Estimates for ideal, clean interfaces

Within estimated r2SCAN+rVV10, I4/m Ti5Se4(100) on Fd-3m Ti2C(110) is found to have a work of separation of 2.03 J/m².

Within estimated r2SCAN+rVV10, Fm-3m NbC(100) on P4/mcc NbTe4(111) is found to have a work of separation of 0.67 J/m².

Within estimated r2SCAN+rVV10, WC(10-11) (P-6m2) on Sn(101) (I4_1/amd) is found to have a work of separation of 2.65 J/m².

PrCd(100) (Pm-3m) on Nb3Sn(111) (Pm-3n) was studied in estimated r2SCAN+rVV10, where its work of separation equals 2.71 J/m².